Estimated by a model fitted to DFT

ML-estimated HSE06 predicts that a pair made of a Lu-on-Hf substitution and a S-on-O substitution (Lu_Hf–S_O) in HfO2 (#29) has a binding energy (positive if they attract) (Lu_Hf(-1) + S_O(-2) → Lu_Hf–S_O(-3)) of 0.08 eV. ML-estimated HSE06 predicts that a pair made of a Mg-on-Si substitution and vanadium in an interstitial position in 4H-CSi (#186) has a binding energy (positive if they attract) (Mg_Si(-2) + vanadium_i(+1) → Mg_Si–vanadium_i(-1)) of 1.89 eV.